RbEu2MoO6 [C2/m, No. 12] by ML-hybrid DFT (HSE06) => predicted Eg 0.05 eV